| crystal | method | remark | predicted Tauc gap energy ET [eV] |
|---|---|---|---|
| a-Al2O3-TiO2-ZrO2 (37.9 mol% Al2O3 and 22.1 mol% ZrO2, balance TiO2) | ML-r²SCAN with HSE06's shift | a learned potential made the glass; this method failed a lab check | 4.4 |